According to ML-DFT (r2SCAN), Nb and V on each other's sites in V4NbC4 [#87] (charge: 0) has a defect formation energy E_form of a closely spaced antisite pair of 0.45 eV. At the ML-DFT (r2SCAN) level, Mg3NbO4 [#160] shows a r2SCAN electronic dielectric constant of 5.21. According to ML-DFT (r2SCAN), Pb3CdS4 [#217] (remark: without LO-TO splitting) has a highest optical phonon frequency at Γ of 208 1/cm. According to ML-r2SCAN+rVV10, 1L TiS3/TaS2 has an unrelaxed work of adhesion of 0.30 J m⁻². At the ML-r2SCAN, without spin-orbit coupling, over all directions level, LiAlBi2O5 [#5] shows a CBM effective mass of 0.53 m₀. At the ML-DFT (r2SCAN) level, LaPtGa [#44] shows a Drude plasma frequency of 3.15 eV. According to ML-r2SCAN with hybrid band edges, after melting in r2SCAN, the Ge/a-AlO1.09N0.27 interface (remark: this method failed a lab check) has a conduction band offset E_c(Al1O1.09N0.27) − E_c(Ge) of 2.39 eV. According to ML-r2SCAN with HSE06 band edges, vanadium substituting for Mg in α-Mg3N2 (at the chemical potential limit most favorable to the defect) (remark: further charges may be stable) has a midgap formation energy of 0.11 eV. According to an ML model of the study of a defect (r2SCAN+rVV10, against HSE06's band edges), a H interstitial (H_i) in In3GaSb4 [#215] (remark: further charges may be stable) has a defect formation energy at mid-gap under the most favorable growth conditions of 1.73 eV. At the ML-hybrid DFT (HSE06) level, Nd2TaVO8 [#141] shows an electronic dielectric constant of 3.73. According to ML-DFT (r2SCAN), Hf2In2N [#129] has an E_form of -0.82 eV atom⁻¹. According to ML-hybrid DFT (HSE06), a Sb interstitial (Sb_i) in Mg4Sb2O9 [#165] (remark: further charges may be stable) has an acceptor ionization energy (−1/0) of 4.40 eV. According to ML-r2SCAN+rVV10 with HSE06 band edges, the BaAu2P4(001)/CaZn2P2(0001) interface has a valence band offset E_v(BaAu2P4) − E_v(CaZn2P2) of -0.22 eV. At the ML-r2SCAN+rVV10 with HSE06 band edges level, 1L BiOI/Ta(110) (remark: this method failed a lab check) shows a Schottky barrier height for electrons of -0.63 eV. At the ML-hybrid DFT (HSE06) level, BiCuVO5 [#2] shows an electronic dielectric constant of 4.61. According to ML-RPBE, the (100) surface of BaWC2 [#62] has a RPBE ΔE_ads(*C) of 2.81 eV.